All values below are estimates from a machine-learned model of what the named method would give, not calculations or measurements. Some random noise has been added.

The estimated r²SCAN+rVV10 functional places the work of separation for the copper(111)/Ti-terminated titanium diboride (0001) (aluminium diboride structure) interface after the addition of 0.38 ML of Cl (remark: this method has passed no lab check, and failed one on pairs that react) at about 0.5 J m-2.
Within the estimated r²SCAN+rVV10 approximation, the work of separation after relaxation for palladium(001) in contact with cadmium fluoride (111) (fluorite structure) across an interface containing 4.8 atoms of B per square nanometre (remark: this method failed a lab check: a work of adhesion's change between two substrates) takes the value 0.8 J m-2.
The estimated r²SCAN result for the work of separation of the interface between niobium(110) and sodium chloride (110) (rock salt structure) containing F at 3/4 monolayer coverage (remark: not checked against measurements) is 0.4 J m-2.
What does estimated r²SCAN give for the interfacial work of separation (both surfaces relaxed, impurity retained by the one that binds it more strongly) of molybdenum(110) on cobalt monosilicide (110) (FeSi structure) with Cl at 2/3 monolayer coverage between them (remark: not checked against measurements)? about 0.1 J m-2.
[estimated r²SCAN+rVV10] The relaxed separation work for the tin(100)/B-terminated scandium diboride (0001) (aluminium diboride structure) interface with 1.08 ML of B (remark: this method has passed no lab check, and failed one on pairs that react) is about 1.2 J m-2.
The value we adopt for the estimated r²SCAN+rVV10 relaxed film-substrate work of separation of a layer of tantalum(110) on a substrate of TiO2-terminated strontium titanate (001) (cubic perovskite structure) with 12.5 atoms/nm² of N sandwiched between them (remark: this method failed a lab check: a work of adhesion's change between two substrates) is about 1.27 J m-2.
